Learned estimates of DFT results (not first-principles results):

Compound  Symmetry  System  Functional  Remark  Result
C6H16F6N4O4Re  P-1  -  ML-r2SCAN+rVV10  -  average electron effective mass 26 m_0
α-Ga$_2$O$_3$(11$\bar{2}$0)/Ti$_3$SiC$_2$ interface  -  -  ML-r2SCAN with HSE06 band edges  this method failed a lab check  electron injection barrier 0.2 eV
CuInGeS4  I-4  Cu vacancy  ML-HSE06 hybrid DFT  further charges may be stable  transition level ε(0/-1) measured from the VBM 0.2 eV
P21/m HfS3(001) on P2/c ZnWO4(110)  -  -  ML-r2SCAN+rVV10  this method failed a lab check  ideal work of separation (W$_{sep}$) 0.3 J m-2
Hg$_{0.6875}$Cd$_{0.3125}$S$_{0.8125}$Se$_{0.1875}$–In$_{0.1875}$Al$_{0.8125}$As$_{0.375}$Sb$_{0.625}$ heterointerface, pseudomorphic on InP(001)  -  -  ML-HSE06 + spin-orbit coupling  this method failed a lab check  conduction band step from Hg$_{0.6875}$Cd$_{0.3125}$S$_{0.8125}$Se$_{0.1875}$ to In$_{0.1875}$Al$_{0.8125}$As$_{0.375}$Sb$_{0.625}$ 1.5 eV
Cs$_6$Cd$_2$GaSi$_2$AuSe$_{12}$  C2/c  -  ML-HSE06 hybrid DFT  -  estimated band gap 1.8 eV
TlMn$_2$Br$_5$  C2  (100) face  an ML model of the study of adsorption in HSE06+D4 (starting from r2SCAN+rVV10's structures)  -  CO adsorption energy (HSE06+D4) -0.3 eV
NiPd on amorphous HfSiO4  -  -  ML-r2SCAN meta-GGA  a learned potential made the glass  work of separation with slabs frozen at the interface geometry 0.8 J m-2
1L-MoS$_2$ contacted by Sb(01$\bar{1}$2)  -  -  ML-r2SCAN+rVV10 with HSE06 band edges  this method failed a lab check  electron injection barrier 0.3 eV
cubic RuAl(100)/orthorhombic InPO$_4$(011) interface  -  -  ML-r2SCAN+rVV10 with HSE06 band edges  this method failed a lab check  electron injection barrier 1.3 eV
MgF$_2$(100)–Ag(111) interface  -  -  ML-r2SCAN+rVV10  this method failed a lab check  separation work 0.3 J m-2
Zn2CdAs2  Ibca  -  ML-r2SCAN meta-GGA  -  estimated band gap 0.1 eV
CsBeH3  P-1  -  ML-r2SCAN meta-GGA  -  ε$_∞$ (r2SCAN) 2.8
Ca$_2$Ni$_2$P$_2$N  Immm  -  ML-r2SCAN meta-GGA  -  enthalpy of formation -1.0 eV/atom
ZrSc$_2$Fe$_9$  R$\bar{3}$m  (01$\bar{1}$2) face  ML-r2SCAN meta-GGA  -  electron work function 3.8 eV
RuCd in contact with a-Al$_2$O$_3$  -  -  ML-r2SCAN meta-GGA  a learned potential made the glass; this method failed a lab check  effective workfunction Φ$_{eff}$ 3.9 eV
Fe$_3$Co in contact with a-ZrO$_2$  -  -  ML-r2SCAN meta-GGA  a learned potential made the glass  work of separation with slabs frozen at the interface geometry 2.3 J m-2
amorphous B38Sc26Al19La17 oxynitride with 50% N  -  -  ML-r2SCAN+rVV10  a learned potential made the glass  formation energy per atom -2.3 eV/atom
GaAs/AlAs0.1875Sb0.8125 on GaSb(110)  -  -  ML-HSE06 + spin-orbit coupling  this method failed a lab check  conduction band step from GaAs to AlAs$_{0.1875}$Sb$_{0.8125}$ 1.4 eV
HfTc2Sb(211)  No. 225  -  ML-r2SCAN+rVV10  -  electron work function 4.0 eV
Ba$_3$SnN  Pm$\bar{3}$m  (111) face  ML-r2SCAN meta-GGA  -  surface formation energy 0.4 J m-2
Nb$_{0.64}$Ti$_{0.26}$La$_{0.1}$O$_{2.27}$ glass  -  -  ML-r2SCAN+rVV10  a learned potential made the glass  tensile modulus 81 GPa
BaCaS$_2$  P6$_3$/mmc  (11$\bar{2}$2) face  ML-RPBE  -  RPBE ΔE$_{ads}$(*H) 1.0 eV
cubic MgS(100)/hexagonal GaN(10$\bar{1}$0) interface  -  -  ML-r2SCAN+rVV10 with HSE06 band edges  -  valence band step from GaN to MgS -0.1 eV
a-AlBO$_3$/GaAs  -  -  ML-r2SCAN with hybrid band edges  a learned potential made the glass; this method failed a lab check  conduction-band offset ΔE$_c$ (AlBO$_3$ relative to GaAs) 3.3 eV
Ti$_{0.56}$La$_{0.44}$O$_{1.78}$ glass  -  -  ML-r2SCAN+rVV10  a learned potential made the glass  tensile modulus 98 GPa
bismuth-II  -  dilute S solute  ML-r2SCAN+rVV10  -  solution energy referenced to the solute's elemental chemical potential 0.1 eV
Sr$_3$PdAu$_4$  Im$\bar{3}$m  -  ML-r2SCAN meta-GGA  -  bulk modulus B 58 GPa
SrPtAl$_9$  P6$_3$/mmc  -  ML-r2SCAN meta-GGA  -  modulus of rigidity 37 GPa
barium hexafluorozirconate (BaZrF$_6$)  R$\bar{3}$m  oxygen substitutional on fluorine (O$_{F}$), optimal growth conditions for forming the defect  ML-r2SCAN with HSE06 band edges  further charges may be stable  defect formation energy E^f for a mid-gap Fermi level 1.5 eV
Sc  I4/mmm  dilute Si solute  ML-r2SCAN meta-GGA  -  solution energy referenced to the solute's elemental chemical potential -1.4 eV
Rh$_3$Bi$_2$As  Cmc2$_1$  -  ML-HSE06 hybrid DFT  -  estimated band gap 0.0 eV